Estimates for ideal, clean interfaces

{"formula": "Fm-3m Na2Te(110) on Pnma ScAlO3(001)", "xc": "estimated r²SCAN+rVV10", "work of separation W_sep [J/m2]": 0.92}
{"formula": "monoclinic Ta2Se3(10-1) covered by C15 NdMg2(110)", "xc": "estimated r²SCAN+rVV10", "work of separation W_sep [J/m2]": 1.51}
{"formula": "rock-salt PaN(111) covered by hexagonal Tc(0001)", "xc": "estimated r²SCAN+rVV10", "work of separation W_sep [J/m2]": 4.74}
{"formula": "tetragonal SnO2(110) covered by tetragonal TaO2(100)", "xc": "estimated r²SCAN+rVV10", "remark": "this method failed a lab check: work of separation", "work of separation W_sep [J/m2]": 1.95}
{"formula": "rosiaite-type PbSb2O6(10-11) covered by hexagonal Zn(10-10)", "xc": "estimated r²SCAN+rVV10", "remark": "this method failed a lab check: work of separation", "work of separation W_sep [J/m2]": 1.08}
{"formula": "Im-3m Nb(110) on P4/mmm TiAlN2(110) [rock salt (100)]", "xc": "estimated r²SCAN+rVV10", "work of separation W_sep [J/m2]": 2.8}
{"formula": "cubic PbSe(111) covered by cubic Pd13Te3(111)", "xc": "estimated r²SCAN+rVV10", "remark": "this method failed a lab check: work of separation", "work of separation W_sep [J/m2]": 1.67}
{"formula": "Fd-3m LaRu2(111) on P63/mmc Ru(10-11)", "xc": "estimated r²SCAN+rVV10", "work of separation W_sep [J/m2]": 3.61}
{"formula": "MAX-phase Ti2AlN(10-10) covered by fcc Rh(110)", "xc": "estimated r²SCAN+rVV10", "work of separation W_sep [J/m2]": 3.42}
{"formula": "P4/mmm Ba2Nb5O9(001) on Fd-3m LuRh2(100)", "xc": "estimated r²SCAN+rVV10", "work of separation W_sep [J/m2]": 2.05}
{"formula": "tetragonal Cu2HgSiTe4(103) covered by Chevrel-phase Mo3Te4(11-20)", "xc": "estimated r²SCAN+rVV10", "remark": "this method failed a lab check: work of separation", "work of separation W_sep [J/m2]": 0.63}
{"formula": "orthorhombic La3TaO7(110) covered by orthorhombic Sr2PdO3(001)", "xc": "estimated r²SCAN+rVV10", "work of separation W_sep [J/m2]": 1.03}
{"formula": "orthorhombic InPO4(010) covered by orthorhombic Si2N2O(100)", "xc": "estimated r²SCAN+rVV10", "work of separation W_sep [J/m2]": 2.82}
{"formula": "tetragonal WB(001) covered by cubic NdSe(100)", "xc": "estimated r²SCAN+rVV10", "work of separation W_sep [J/m2]": 2.15}
{"formula": "C15 HfMo2(111) covered by hexagonal VP(10-10)", "xc": "estimated r²SCAN+rVV10", "work of separation W_sep [J/m2]": 4.23}
{"formula": "cubic YH2(111) covered by CsCl-type NdCd(111)", "xc": "estimated r²SCAN+rVV10", "work of separation W_sep [J/m2]": 1.36}
{"formula": "cubic ZrRh3(110) covered by orthorhombic PtGe2(010)", "xc": "estimated r²SCAN+rVV10", "work of separation W_sep [J/m2]": 3.7}
{"formula": "SiO2(110) (I-42d) covered by cubic V3Sn(110)", "xc": "estimated r²SCAN+rVV10", "remark": "this method failed a lab check: work of separation", "work of separation W_sep [J/m2]": 2.79}
{"formula": "trigonal Co2AlSi2(11-20) covered by cubic RhSi(110)", "xc": "estimated r²SCAN+rVV10", "work of separation W_sep [J/m2]": 3.34}
{"formula": "hexagonal Dy(10-10) covered by rock-salt HoAs(100)", "xc": "estimated r²SCAN+rVV10", "work of separation W_sep [J/m2]": 1.61}
{"formula": "tetragonal CuAlS2(110) covered by fcc Rh(110)", "xc": "estimated r²SCAN+rVV10", "remark": "this method failed a lab check: work of separation", "work of separation W_sep [J/m2]": 2.35}
{"formula": "pyrite-type CuS2(100) covered by rock-salt ErAs(100)", "xc": "estimated r²SCAN+rVV10", "work of separation W_sep [J/m2]": 1.11}
{"formula": "rhombohedral RbTmO2(10-14) covered by TaN(11-20) (P-6m2)", "xc": "estimated r²SCAN+rVV10", "remark": "this method failed a lab check: work of separation", "work of separation W_sep [J/m2]": 1.77}
{"formula": "zinc-blende BeTe(111)A covered by hexagonal Re(0001)", "xc": "estimated r²SCAN+rVV10", "remark": "this method failed a lab check: work of separation", "work of separation W_sep [J/m2]": 2.02}